Properties predicted by machine learning (not first-principles results).

ML-r2SCAN+rVV10 shifted to the HSE06 gap run on Br₂₂In₃Na₅Rb₇Tl (P1̄) finished: real refractive index (589 nm) = 1.9
ML-r²SCAN run on Al72O71N24S (Cm), at 300 K finished: phonon frequency below which 50% of the heat is carried = 99 cm-1
ML-r²SCAN run on Fe₂Hg₂Ti₃ (I4/mmm) finished: maximum plasma frequency = 4.2 eV
ML-r²SCAN run on CuNbSe₂ (C2/m) finished: elastic tensor component C12 = 46 GPa